La2SiO5 (#14), La-site Mg / ML-HSE06 (remark: further charges may be stable) / transition level below conduction band (0/-1) 4.93 eV
2H-AgAlO2, interstitial O / ML-HSE06 (remark: further charges may be stable) / transition level below conduction band (0/-1) 0.90 eV
CdZn3Te4 (P-43m), N on Te's site / ML-r2SCAN+rVV10 with HSE06 band edges (remark: further charges may be stable) / transition level below conduction band (0/-1) 1.96 eV
AuAlSe2 (#33), vacant Au site / ML-r2SCAN with HSE06 band edges (remark: further charges may be stable) / transition level below conduction band (0/-1) 1.64 eV